ZnPd3La2Sb4 [P-4m2, #115]
functional: ML-DFT (r2SCAN)
interband ε2 (0.5 eV): 51